Output of a DFT surrogate for materials that may not exist

ML-r2SCAN meta-GGA run on amorphous Al79Si21 oxide (remark: a learned potential made the glass) finished: static dielectric constant = 7.5
ML-r2SCAN meta-GGA run on amorphous Zn60Sb27Zr13 oxide (remark: a learned potential made the glass) finished: static dielectric constant = 15.5
ML-r2SCAN meta-GGA run on non-crystalline SiC₀.₄₁₂N₀.₅₄₉ (density 2.741 g/cm³) (remark: a learned potential made the glass) finished: static dielectric constant = 11.3
ML-r2SCAN meta-GGA run on non-crystalline Ga₂₆.₈La₆.₆Hf₅.₄O₆₁.₁ (remark: a learned potential made the glass) finished: static dielectric constant = 14.8
ML-r2SCAN meta-GGA run on amorphous Cu84Fe16 oxide (remark: a learned potential made the glass) finished: static dielectric constant = 14.2
ML-r2SCAN meta-GGA run on non-crystalline GeSbTeS (atomic ratio Ge:Sb:Te:S = 20:25:6:49) (remark: a learned potential made the glass) finished: static dielectric constant = 16.6
ML-r2SCAN meta-GGA run on non-crystalline Zn₁₄.₁Hf₁₂.₂Ge₇.₆Sn₄.₂O₆₂ (remark: a learned potential made the glass) finished: static dielectric constant = 14.4
ML-r2SCAN meta-GGA run on amorphous Si76La16Fe8 oxynitride with 22% N (remark: a learned potential made the glass) finished: static dielectric constant = 8.6
ML-r2SCAN meta-GGA run on a-B-Al-P-Si-O (cation ratio B:Al:P:Si = 51:29:11:9) (remark: a learned potential made the glass) finished: static dielectric constant = 4.34
ML-r2SCAN meta-GGA run on non-crystalline TaSiH (atomic ratio Ta:Si:H = 85:10:5, density 1.953 g/cm³) (remark: a learned potential made the glass) finished: static dielectric constant = 17.8
ML-r2SCAN meta-GGA run on non-crystalline GeTeSe (atomic ratio Ge:Te:Se = 30:42:28) (remark: a learned potential made the glass) finished: static dielectric constant = 16.9
ML-r2SCAN meta-GGA run on non-crystalline P₂₅.₆La₄.₂O₇₀.₂ (remark: a learned potential made the glass) finished: static dielectric constant = 6.46
ML-r2SCAN meta-GGA run on amorphous Cu6Se83S11 (remark: a learned potential made the glass) finished: static dielectric constant = 8.8
ML-r2SCAN meta-GGA run on non-crystalline Sn₂₀.₄Al₁₀.₉Ge₃.₉O₆₄.₉ (remark: a learned potential made the glass) finished: static dielectric constant = 12.5
ML-r2SCAN meta-GGA run on non-crystalline La₁₆Ga₁₂.₆Ge₉.₅O₆₁.₉ (remark: a learned potential made the glass) finished: static dielectric constant = 15.8
ML-r2SCAN meta-GGA run on non-crystalline Hf₂₆.₅Ti₅.₇La₁.₃O₆₆.₄ (remark: a learned potential made the glass) finished: static dielectric constant = 20.8
ML-r2SCAN meta-GGA run on non-crystalline Al₁₈.₈Si₁₈.₈O₅₅.₅N₆.₉ (remark: a learned potential made the glass) finished: static dielectric constant = 6.44
ML-r2SCAN meta-GGA run on a-Te-La-Nb-O (cation ratio Te:La:Nb = 68:20:12) (remark: a learned potential made the glass) finished: static dielectric constant = 20.6
ML-r2SCAN meta-GGA run on non-crystalline Hf₁₈.₅La₁₃.₅Ti₃.₆O₆₄.₄ (remark: a learned potential made the glass) finished: static dielectric constant = 21.9
ML-r2SCAN meta-GGA run on amorphous H27Si35N23C15 at 2.007 g/cm³ (remark: a learned potential made the glass) finished: static dielectric constant = 6.08
ML-r2SCAN meta-GGA run on non-crystalline P₁₈.₂Zn₁₁.₆Ca₆.₅O₆₃.₆ (remark: a learned potential made the glass) finished: static dielectric constant = 7.8
ML-r2SCAN meta-GGA run on non-crystalline HfTe (atomic ratio Hf:Te = 22:78) (remark: a learned potential made the glass) finished: static dielectric constant = 25.4
ML-r2SCAN meta-GGA run on non-crystalline TaAsS (atomic ratio Ta:As:S = 56:17:27) (remark: a learned potential made the glass) finished: static dielectric constant = 18.7
ML-r2SCAN meta-GGA run on non-crystalline Si₂₉.₂Mg₁₃.₁O₃₀N₂₇.₇ (remark: a learned potential made the glass) finished: static dielectric constant = 8.2